Within ML-HSE06+SOC, the junction between GaSb and In0.375Al0.625As0.4375Sb0.5625 (substrate: InP(001)) (remark: this method failed a lab check) is found to have an electron barrier from the first layer into the second of 0.03 eV.

Within ML-r2SCAN with HSE06 band edges, a chlorine atom occupying an oxygen lattice site (Cl(O)) in rhombohedral Al2 O7 Sr1 Y2 in R32 (in the growth that favours it most) (remark: further charges may be stable) is found to have a formation energy with Fermi level in mid gap of 0.46 eV.

Al18S62Te20 glass was studied in ML-r2SCAN+rVV10 (remark: a learned potential made the glass), where its Young's modulus equals 22.1 GPa.

cubic B2 Ga4 Rh5 Y6 Zn8 in Fm-3m was studied in ML-r²SCAN, where its plasma frequency equals 2.16 eV.

Within an ML model of a dielectric-dependent hybrid+SOC, the junction between β-Al1.25In0.25Ga0.5O3 and β-(AlxGa1−x)2O3 (x = 0.625) (substrate: β-Al1.5In0.25Ga0.25O3(010)) (remark: this method failed a lab check) is found to have an electron barrier from the first layer into the second of 0.62 eV.

Within ML-r²SCAN, MgMn9Ge6P in P-1 is found to have a formation energy of -0.21 eV per atom.

C8H12MnN2O4Se in Pmc21 was studied in ML-r2SCAN+rVV10, where its hole mass equals 13.3 m_e.

The (001) surface plane of monoclinic La1 Ni2 O12 Sr2 Te2 Zn1 in P21 was studied in an ML model of the study of adsorption in HSE06 (starting from r2SCAN's structures), where its adsorption energy of CO by HSE06 equals -0.62 eV.

The (110) surface of SiCu in Pm-3m was studied in ML-r²SCAN, where its adsorption energy of O by r2SCAN equals -0.82 eV.

Within ML-r2SCAN+rVV10, C3O9B3Cl9N3Ge3 in R3c is found to have an electron effective mass of 12.7 electron masses.

amorphous Sr93Al7 oxynitride with 67% N was studied in ML-r2SCAN+rVV10 (remark: a learned potential made the glass), where its formation energy equals -1.47 eV/atom.

tetragonal Pd8 Rh1 in I4/mmm was studied in ML-r2SCAN, quasi-harmonic to first order, where its mean linear thermal expansion at 300 K by r2SCAN equals 11.7 10⁻⁶/K.

4H-SiC(000-1) contacted by YZn12 was studied in ML-r2SCAN with HSE06 band edges (remark: this method failed a lab check), where its electron barrier equals 2.61 eV.

monoclinic Ac2V2O4(SO3)4·H2O in C2/c was studied in ML-r²SCAN, where its electron effective mass equals 22.1 electron masses.

Within ML-HSE06+SOC, the junction between GaAs1−xSbx (x = 0.6875) and Al0.625Ga0.375As0.625Sb0.375 (substrate: GaAs(001)) (remark: this method failed a lab check) is found to have an electron barrier from the first layer into the second of 0.02 eV.

hexagonal P2 Sr1 Zn2 in P63/mmc (at 300 K) was studied in ML-r2SCAN+rVV10, where its isotopically pure lattice thermal conductivity equals 7.3 W/(m K).

Within ML-r2SCAN+rVV10, bilayer TiCl2 (remark: this method failed a lab check) is found to have a work of separation of 0.198 J/m².

Within ML-HSE06+SOC, the junction between In0.125Al0.8125Ga0.0625Sb and InP1−xSbx (x = 0.5625) (substrate: GaSb(110)) (remark: this method failed a lab check) is found to have an electron barrier from the first layer into the second of -0.81 eV.

Within ML-r2SCAN+rVV10, orthorhombic BaTiO3(010) on a ZnSnF6(01-12) substrate (remark: this method failed a lab check) is found to have a work of separation of 1.29 J/m².

Within ML-r2SCAN+rVV10, Sr3Sn2O7(100) on a BaZnO2(01-12) substrate (remark: this method failed a lab check) is found to have a work of separation of 1.21 J/m².

Within ML-r2SCAN+rVV10 with HSE06 band edges, arsenic on the oxygen site (As(O)) in triclinic As3 O9 Ru1 in P-1 (remark: further charges may be stable) is found to have a transition level above valence band (+1/0) of 1.06 eV.

The (100) surface plane of tetragonal Ce1 Ir2 Zn4 in P42/mnm was studied in ML-r²SCAN, where its work function equals 3.14 eV.

Within ML-r2SCAN with HSE06 band edges, a chromium atom occupying a tin lattice site (Cr(Sn)) in tetragonal As4 Be2 Si1 Sn1 in I-4 (remark: further charges may be stable) is found to have a transition level above valence band (+1/0) of 0.01 eV.

Within ML-r²SCAN, the (001) surface plane of orthorhombic Bi5 La3 Pd6 in Immm is found to have a surface energy of 0.71 J/m².